According to ML-r²SCAN, Ta5W4Hf [P4/mmm, tetragonal] has an ε2^inter(2 eV) of 15.6.
According to ML-r²SCAN, ScHf3 [Pm-3m, cubic] has an ε2^inter(2 eV) of 15.9.
According to ML-r²SCAN, W4PdC2 [Cmcm, orthorhombic] has an ε2^inter(2 eV) of 25.8.
At the ML-r²SCAN level, Sr2Ca3Sc [Pmna, orthorhombic] shows an ε2^inter(2 eV) of 5.73.
At the ML-r²SCAN level, La2P3Zn [Fmmm, orthorhombic] shows an ε2^inter(2 eV) of 10.8.
According to ML-r²SCAN, Mg2Ga7Al2 [P-1, triclinic] has an ε2^inter(2 eV) of 35.8.
At the ML-r2SCAN+rVV10 level, Cu4Bi2O [I4/mmm] shows an ε2^inter(2 eV) of 18.3.
At the ML-r²SCAN level, ZrTaIr2 [P4/mmm, tetragonal] shows an ε2^inter(2 eV) of 19.4.
At the ML-r²SCAN level, Y4Zn2Ga5 [P2/m, monoclinic] shows an ε2^inter(2 eV) of 14.4.
At the ML-r²SCAN level, SrCaAg4Au2 [R-3m] shows an ε2^inter(2 eV) of 9.8.
According to ML-r²SCAN, Sc2Rh4LaSi3 [P-4m2, tetragonal] has an ε2^inter(2 eV) of 17.7.
According to ML-r²SCAN, Hf3TiZn4 [P4/mmm] has an ε2^inter(2 eV) of 25.2.